Surrogate-model predictions

formula  space group  case  theory  result
monoclinic HfO2  P21/c  As on O's site next to Si on Hf's site  estimated DFT-HSE06  pair binding energy (positive = bound) for Fermi level at the host's own trapped hole's level 2.23 eV
wurtzite AlN  -  v_N-Cl_N complex  surrogate DFT-HSE06  pair binding energy (positive = bound) for Fermi energy at the conduction band edge 1.79 eV